formula	symmetry	case	functional	result
MnCuAu₄	C2/m, No. 12	(511̄) surface plane	an ML model of the study of adsorption in HSE06+D4 (starting from r2SCAN's structures)	adsorption energy of OH by HSE06+D4 0.05 eV
Ca₃In₁₁	Immm, No. 71	(123) surface plane	ML-r2SCAN meta-GGA	adsorption energy of CO by r2SCAN -0.62 eV
Ta₅Ga₃B	P6₃/mcm, No. 193	(101̄0) surface plane	an ML model of the study of adsorption in HSE06+D4 (starting from r2SCAN's structures)	adsorption energy of N by HSE06+D4 -2.14 eV
Sr10Hf2Al2ZnIn	I4/mcm	(110) surface	ML-r2SCAN meta-GGA	adsorption energy of OOH by r2SCAN 1.05 eV
TmHfFeRh₄O₂	P1̄, No. 2	(101) surface plane	ML-RPBE	adsorption energy of H by RPBE -0.61 eV
LaRhSb	Pnma, No. 62	(010) surface plane	ML-RPBE	adsorption energy of S by RPBE -2.09 eV
Ga₃Ni	Immm, No. 71	(010) surface plane	ML-RPBE	adsorption energy of Cl by RPBE -0.71 eV
SrRuSb	P4/nmm, No. 129	(001) surface plane	ML-r2SCAN meta-GGA	adsorption energy of CH3 by r2SCAN 0.71 eV
In₂B₃	Cmmm, No. 65	(100) surface plane	ML-RPBE	adsorption energy of O by RPBE 0.69 eV
silver(I) oxide (Ag₂O)	Pn3̄m, No. 224	(111) surface plane	an ML model of the study of adsorption in HSE06 (starting from r2SCAN's structures)	adsorption energy of CO by HSE06 -0.97 eV
NiRu2	Immm	(110) surface	ML-r2SCAN meta-GGA	adsorption energy of H by r2SCAN -0.67 eV
Pt₆InSb	P4/mmm, No. 123	(001) surface plane	ML-r2SCAN meta-GGA	adsorption energy of H2O by r2SCAN -0.41 eV